# Machine-learning estimates for possibly hypothetical materials (not calculations)

At the ML-DFT-r2SCAN level, amorphous SiO2/HfO2 with a mixed-oxide dipole layer (50% Gd, 50% Y) (remark: a learned potential made the glass; this method failed a lab check; the HfO2 is largely crystalline) shows a V_t shift of -0.425 V.
According to ML-DFT-r2SCAN, amorphous SiO2/HfO2 with a mixed-oxide dipole layer (75% Be, 25% Sr) (remark: a learned potential made the glass; this method failed a lab check; the HfO2 is largely crystalline) has a V_t shift of -0.315 V.
At the ML-DFT-r2SCAN level, amorphous SiO2/HfO2 with a dipole layer of Nb oxide (10.9×10¹⁴ cations/cm²) (remark: a learned potential made the glass; this method failed a lab check; the HfO2 is largely crystalline) shows a V_t shift of -0.238 V.
At the ML-DFT-r2SCAN level, amorphous SiO2/HfO2 with a mixed-oxide dipole layer (50% Ho, 50% Zr) (remark: a learned potential made the glass; this method failed a lab check; the HfO2 is largely crystalline) shows a V_t shift of -0.209 V.
At the ML-DFT-r2SCAN level, amorphous SiO2/HfO2 with a mixed-oxide dipole layer (75% Y, 25% V) (remark: a learned potential made the glass; this method failed a lab check; the HfO2 is largely crystalline) shows a V_t shift of -0.314 V.
According to ML-DFT-r2SCAN, amorphous SiO2/HfO2 with a mixed-oxide dipole layer (75% Te, 25% Be) (remark: a learned potential made the glass; this method failed a lab check; the HfO2 is largely crystalline) has a V_t shift of -0.705 V.
At the ML-DFT-r2SCAN level, amorphous SiO2/HfO2 with a mixed-oxide dipole layer (75% Gd, 25% Ba) (remark: a learned potential made the glass; this method failed a lab check; the HfO2 is largely crystalline) shows a V_t shift of -0.748 V.
At the ML-DFT-r2SCAN level, amorphous SiO2/HfO2 with an oxide layer of 75% Rb and 25% Ag (remark: a learned potential made the glass; this method failed a lab check; the HfO2 is largely crystalline) shows a V_t shift of -1.942 V.